ML estimates for known or invented materials (not calculations):

When SrCoF4 [P213] is calculated with ML-r²SCAN+U (remark: without LO-TO splitting), the highest phonon wavenumber at q = 0 (without LO–TO splitting) is 487 cm⁻¹.
When Ba2CaCr2O6 [I4/mmm] is calculated with ML-r²SCAN+U (remark: without LO-TO splitting), the highest phonon wavenumber at q = 0 (without LO–TO splitting) is 605 cm⁻¹.
When Na2Ag3ReO6 [C2/m] is calculated with ML-HSE06 hybrid DFT (remark: without LO-TO splitting), the highest phonon wavenumber at q = 0 (without LO–TO splitting) is 795 cm⁻¹.
We ran ML-HSE06 hybrid DFT on TaO(VO4) [P4/nmm, #129] (remark: without LO-TO splitting) and found that its highest phonon wavenumber at q = 0 (without LO–TO splitting) is 1068 cm⁻¹.
When the gold gallium chromium selenide AuGaCr4Se8 [F-43m, #216] is calculated with ML-r2SCAN meta-GGA (remark: without LO-TO splitting), the highest phonon wavenumber at q = 0 (without LO–TO splitting) is 290 cm⁻¹.
When Ba8TiGeN8 [P-1, #2] is calculated with ML-r2SCAN meta-GGA (remark: without LO-TO splitting), the highest phonon wavenumber at q = 0 (without LO–TO splitting) is 702 cm⁻¹.
We ran ML-r2SCAN meta-GGA on Sc2GaO4 [Immm] (remark: without LO-TO splitting) and found that its highest phonon wavenumber at q = 0 (without LO–TO splitting) is 644 cm⁻¹.
When C7H9ClN4O [P-1, #2] is calculated with ML-r²SCAN+rVV10 (remark: without LO-TO splitting), the highest phonon wavenumber at q = 0 (without LO–TO splitting) is 3317 cm⁻¹.
When Sr5La4O10F2 [C2/c, #15] is calculated with ML-r2SCAN meta-GGA (remark: without LO-TO splitting), the highest phonon wavenumber at q = 0 (without LO–TO splitting) is 516 cm⁻¹.
We ran ML-r2SCAN meta-GGA on RbSb(IO3)4 [C2, #5] (remark: without LO-TO splitting) and found that its highest phonon wavenumber at q = 0 (without LO–TO splitting) is 834 cm⁻¹.
When Ba2Sn2As3PO14 [P63/mmc] is calculated with ML-r2SCAN meta-GGA (remark: without LO-TO splitting), the highest phonon wavenumber at q = 0 (without LO–TO splitting) is 1055 cm⁻¹.
We ran ML-r2SCAN meta-GGA on Ta2CAs [P63/mmc, #194] (remark: without LO-TO splitting) and found that its highest phonon wavenumber at q = 0 (without LO–TO splitting) is 614 cm⁻¹.